Estimates for ideal, clean interfaces

[estimated r2SCAN+rVV10] orthorhombic LiC(011)/orthorhombic CaSO4(010) stack: work of separation = 0.49 J/m²
[estimated r2SCAN+rVV10] bct In(101)/cubic Rb2PbCl6(111) stack (remark: this method failed a lab check: work of separation): work of separation = 1.14 J/m²
[estimated r2SCAN+rVV10] cubic YH2(111)/orthorhombic ScSi(111) stack: work of separation = 1.7 J/m²
[estimated r2SCAN+rVV10] TiN(001) deposited on Ta2Si(112) (remark: this method has passed no lab check, and failed one on pairs that react): work of separation = 2.74 J/m²
[estimated r2SCAN+rVV10] P63/mmc AuSn(10-10) on P-3m1 MgAl2C2(0001) (remark: this method failed a lab check: work of separation): work of separation = 1.03 J/m²
[estimated r2SCAN+rVV10] tetragonal TaAs(103)/cubic Ca(111) stack: work of separation = 2.12 J/m²
[estimated r2SCAN+rVV10] tetragonal Zr3Te(100)/hexagonal SrAg5(10-10) stack: work of separation = 2.02 J/m²
[estimated r2SCAN+rVV10] hexagonal Ta4AlC3(0001)/cubic VFeSb(110) stack (remark: this method failed a lab check: work of separation): work of separation = 4.11 J/m²
[estimated r2SCAN+rVV10] cubic LaZn(111)/monoclinic ZnV2O6(10-1) stack (remark: this method failed a lab check: work of separation): work of separation = 3.22 J/m²
[estimated r2SCAN+rVV10] monoclinic Hf2Te(001)/body-centered cubic W(110) stack: work of separation = 2.5 J/m²
[estimated r2SCAN+rVV10] cubic RbAu(100)/cubic Li2Se(110) stack: work of separation = 0.6 J/m²
[estimated r2SCAN+rVV10] CuZn(110) deposited on VSi-ended V3Si(001) (remark: this method has passed no lab check, and failed one on pairs that react): work of separation = 3.57 J/m²
[estimated r2SCAN+rVV10] cubic Ba3SnO(100)/rhombohedral RbLaO2(10-14) stack (remark: this method failed a lab check: work of separation): work of separation = 0.85 J/m²
[estimated r2SCAN+rVV10] tetragonal SrNb4O6(001)/hexagonal close-packed Lu(0001) stack: work of separation = 2.47 J/m²
[estimated r2SCAN+rVV10] Fm-3m Pd(100) on Pm-3m KMgH3(110) (remark: this method failed a lab check: work of separation): work of separation = 2.32 J/m²
[estimated r2SCAN+rVV10] cubic ZrB12(111)/trigonal TiTe2(0001) stack: work of separation = 0.6 J/m²
[estimated r2SCAN+rVV10] cubic CdTe(100)/anti-Ruddlesden-Popper Na4OI2(001) stack: work of separation = 0.35 J/m²
[estimated r2SCAN+rVV10] cubic RbHgF3(110)/tetragonal HgCdTe2(001) [zincblende (100)] stack: work of separation = 0.36 J/m²
[estimated r2SCAN+rVV10] orthorhombic YCuS2(100)/cubic perovskite KMgH3(100) stack: work of separation = 0.29 J/m²
[estimated r2SCAN+rVV10] monoclinic Pd7Se2(001)/rhombohedral NdAlO3(01-12) stack (remark: this method failed a lab check: work of separation): work of separation = 1.84 J/m²
[estimated r2SCAN+rVV10] P4/mmm BaNb4O6(100) on Pm-3m BaSnO3(100) (remark: this method failed a lab check: work of separation): work of separation = 3.53 J/m²
[estimated r2SCAN+rVV10] orthorhombic Pd7Se4(110)/orthorhombic Ni3B(010) stack: work of separation = 3.35 J/m²
[estimated r2SCAN+rVV10] hexagonal Zr3Al3C5(0001)/cubic NdB6(111) stack: work of separation = 2.16 J/m²
[estimated r2SCAN+rVV10] trigonal SiTe2(0001)/cubic LaB6(111) stack: work of separation = 0.76 J/m²